Within ML-RPBE, a (111)-oriented YOs4Hf surface (F-43m) is found to have an E_ads of NH (RPBE) of -0.95 eV.

a (010)-oriented Sc15Zn12Ir4N32 surface (C2/m) was studied in an ML model of the study of adsorption in HSE06 (starting from r2SCAN's structures), where its E_ads of CO (HSE06) equals -1.67 eV.

Within ML-r²SCAN, a (114)-oriented MnPt5Ag2 surface (I4/mmm) is found to have an adsorption energy E_ads of F at the r2SCAN level of -0.09 eV.

Within ML-RPBE, a (010)-oriented Bi2Sb2Pt5Au5 surface (Cc) is found to have an E_ads of OH (RPBE) of 0.63 eV.

The (310) surface of LiBiSiS4 (P4/nbm) was studied in an ML model of the study of adsorption in HSE06 (starting from r2SCAN+rVV10's structures), where its E_ads of CO (HSE06) equals -0.19 eV.

a (311)-oriented BaSr2O surface (Fm-3m) was studied in ML-RPBE, where its E_ads of OH (RPBE) equals -2.17 eV.

Within an ML model of the study of adsorption in HSE06 (starting from r2SCAN's structures), a (10-14)-oriented MgCo2Pd surface (R32) is found to have a DFT-HSE06 adsorption energy of atomic hydrogen of -0.61 eV.

The (110) surface of RuAl (Pm-3m) was studied in an ML model of the study of adsorption in HSE06+D4 (starting from r2SCAN's structures), where its OH adsorption energy (HSE06+D4) equals -0.66 eV.

Within an ML model of the study of adsorption in HSE06 (starting from r2SCAN's structures), a (11-2)-oriented YSc2InSn2 surface (Cm) is found to have an E_ads of CO (HSE06) of -1.69 eV.

a (11-20)-oriented YScS3 surface (R3c) was studied in ML-RPBE, where its energy of carbon adsorption with the revised Perdew–Burke–Ernzerhof (RPBE) functional equals 4.23 eV.

Within an ML model of the study of adsorption in HSE06+D4 (starting from r2SCAN's structures), a (001)-oriented RuPt surface (Pnma) is found to have an OH adsorption energy (HSE06+D4) of 0.19 eV.

Within an ML model of the study of adsorption in HSE06 (starting from r2SCAN+rVV10's structures), a (301)-oriented NiRh8 surface (I4/mmm) is found to have a DFT-HSE06 adsorption energy of atomic oxygen of 0.40 eV.

The (112) surface of BaPd2As2 (P4/nmm) was studied in ML-RPBE, where its E_ads of CO (RPBE) equals -0.81 eV.

a (041)-oriented Co2AlS2 surface (Cmmm) was studied in an ML model of the study of adsorption in HSE06 (starting from r2SCAN's structures), where its DFT-HSE06 adsorption energy of atomic oxygen equals 0.22 eV.

a (20-1)-oriented Mg6Ir3In surface (P2_1/m) was studied in an ML model of the study of adsorption in HSE06+D4 (starting from r2SCAN's structures), where its OH adsorption energy (HSE06+D4) equals -1.63 eV.

Within ML-RPBE, the (10-17) surface of tungsten mononitride (WN) (R-3m) is found to have an energy of oxygen adsorption with the revised Perdew–Burke–Ernzerhof (RPBE) functional of -1.47 eV.